Surrogate-model predictions

formula & symmetry & case & functional & result \\
\hline
Si & - & interstitial vanadium atom next to an interstitial vanadium atom & estimated HSE06 & binding energy E$_{b}$ for $\mathrm{vanadium_{i}}^{1+}$ + $\mathrm{vanadium_{i}}^{1+}$ ⇌ ($\mathrm{vanadium_{i}}$–$\mathrm{vanadium_{i}}$)$^{2+}$ (> 0 is attractive) 0.7 eV \\
Hf0.5Zr0.5O2 in hafnia's polar orthorhombic form, with Hf and Zr in alternate (001) planes & - & arsenic replacing an oxygen atom next to a tantalum atom occupying a hafnium site & ML-HSE06 & binding energy of the neutral pair 2.92 eV \\
monoclinic HfO2 & P21/c & P on Hf's site next to Sn on Hf's site & surrogate HSE06 & pair binding energy at total charge -1 0.27 eV \\
alpha-Al2O3 & - & tin at an aluminum site paired with an oxygen interstitial & ML-HSE06 & energy gain upon Sn_Al(-1) + O_i(-2) → Sn_Al–O_i(-3) 0.12 eV \\
rutile GeO2 & P42/mnm & complex of the Sc-on-Ge substitution and substitutional Sb on the Ge site at nearest-neighbour separation & ML-predicted HSE06 & charge-conserving binding energy for Sb_Ge(+1) + Sc_Ge(0) → Sb_Ge–Sc_Ge(+1) 0.21 eV \\
zinc-blende GaAs & F-43m & P on As's site next to interstitial O & ML-HSE06 & binding energy for all-neutral constituents 0.4 eV \\
InGaZnO4 & P2/m & interstitial Li adjacent to the W-on-In substitution, an ordered alloy & ML-predicted HSE06 & binding energy with the Fermi level at mid-gap -0.85 eV \\
C & Fd-3m & Ge at a site normally held by C with substitutional Pt on the C site as its nearest neighbour & ML-estimated HSE06 & fixed-charge binding energy for Ge_C(0) + Pt_C(+2) → Ge_C–Pt_C(+2) 0.29 eV \\
anatase TiO2 & - & C substituting for O paired with substitutional Ga on the Ti site at nearest-neighbour distance & ML-estimated HSE06 & complex binding energy, C_O(-2) + Ga_Ti(-1) → C_O–Ga_Ti(-3) 0 eV \\
4H-SiC & P63mc & O on the C sublattice directly beside substitutional Cl on the C site & ML-predicted HSE06 & binding energy of the pair in charge state +5 -2.2 eV \\
zinc-blende InP & - & F at an interstitial site and a single Sc atom replacing In on neighbouring sites & surrogate HSE06 & binding energy (positive if they attract) (Fermi level at mid-gap) 0.32 eV \\
monoclinic ZrO2 & - & H_i defect in the first coordination shell of interstitial Zr & ML-estimated HSE06 & reaction energy gain for H_i(-1) + Zr_i(+2) → H_i–Zr_i(+1) 1.35 eV \\
rock-salt MgO & - & Zr at a site normally held by Mg directly beside Na substituting for Mg & ML-predicted HSE06 & complex binding energy for total charge 0 0.5 eV \\
wurtzite ZnO & - & H at an interstitial site as a nearest neighbour of an extra Mn atom between lattice sites & ML-HSE06 & binding energy for E_F pinned at the conduction band's bottom 0.38 eV \\
wurtzite GaN & P63mc & chlorine at a nitrogen site paired with a W_Ga substitution & ML-predicted HSE06 & binding energy (positive if they attract) (Cl_N(+2) + W_Ga(0) → Cl_N–W_Ga(+2)) 0.57 eV \\
diamond-cubic Ge & Fd-3m & extra, interstitial iron atom beside an extra, interstitial chlorine atom & ML-predicted HSE06 & binding energy (positive if they attract) (between neutral defects) 0.59 eV \\
α-quartz SiO2 & - & complex of the O vacancy and a F_i interstitial & ML-HSE06 & E_B (neutral) 3.03 eV \\
Si2N2O & Cmc21 & 1NN complex of the Li_Si substitutional defect with C occupying one N site & ML-estimated HSE06 & E_B (neutral) 1.72 eV \\
cubic BN & - & missing boron atom adjacent to interstitial vanadium & ML-estimated hybrid DFT (HSE06) & binding energy of the complex (V_B⁻² + vanadium_i⁺¹ -> (V_B–vanadium_i)⁻¹, positive means attraction) 6.29 eV \\
SiGe, ordered as zinc blende (the real alloy is random) & - & first-neighbour pair formed by a vacancy left by a missing Si atom and one Se atom in place of a host Si atom & ML-HSE06 & binding energy of the +1 complex 0.96 eV \\
cubic Sc2O3 & Ia-3 & La replacing a Sc atom paired with a N interstitial & ML-HSE06 & complex binding energy for total charge +3 0.44 eV \\
zinc-blende CdTe & - & F_Te-Si_Cd complex & ML-estimated HSE06 & energy gain upon F_Te(-1) + Si_Cd(0) → F_Te–Si_Cd(-1) 1.12 eV \\
bixbyite In2O3 & - & Cl at a site normally held by O adjacent to one Cl atom in an interstitial position & estimated HSE06 & complex binding energy with E_F at the host's own trapped hole's level -0.36 eV \\
rutile SnO2 & - & first-neighbour pair formed by one As atom in place of a host Sn atom and substitutional Ca on the Sn site & surrogate HSE06 & binding energy of the neutral pair 3.07 eV \\
rhombohedral LaAlO3 & R-3c & complex of a N atom occupying an O site and Y substituting for Al & ML-estimated HSE06 & binding energy (positive if they attract) (N_O(+3) + Y_Al(0) → N_O–Y_Al(+3)) 0.34 eV \\
hexagonal La2O3 & P-3m1 & H_i-Na_i complex & ML-HSE06 & reaction energy gain for H_i(-1) + Na_i(+1) → H_i–Na_i(0) 0.31 eV \\
cuprite Cu2O & - & Mg on the Cu sublattice directly beside the Fe_Cu substitutional defect & ML-HSE06 & binding energy (positive if they attract) (Fe_Cu(0) + Mg_Cu(0) → Fe_Cu–Mg_Cu(0)) 0.48 eV \\
β-Ga2O3 & - & interstitial Li next to interstitial Li & estimated HSE06 & energy gain upon Li_i(+1) + Li_i(+1) → Li_i–Li_i(+2) -0.19 eV \\
wurtzite BeO & P63mc & titanium in place of one beryllium atom next to a chlorine atom at an interstitial site & ML-HSE06 & binding energy for Ti_Be(+1) + Cl_i(0) → Ti_Be–Cl_i(+1) 1.54 eV \\
bixbyite Y2O3 & - & Zn on Y's site next to interstitial Ni & ML-predicted HSE06 & binding energy for Zn_Y(-1) + Ni_i(0) → Zn_Y–Ni_i(-1) 0.88 eV \\
In0.5Ga0.5As, with In and Ga in alternate (001) planes (the real alloy is mostly random) & - & Ca on In's site next to P on As's site & estimated HSE06 & binding energy of the complex formed via Ca_In(-1) + P_As(0) → Ca_In–P_As(-1) 0.1 eV \\
2H-molybdenum disulfide & - & defect pair of the vanadium interstitial and a boron dopant on a molybdenum site & ML-DFT-HSE06 & binding energy (positive if they attract) (B_Mo(-2) + vanadium_i(+2) → B_Mo–vanadium_i(0)) 2.72 eV \\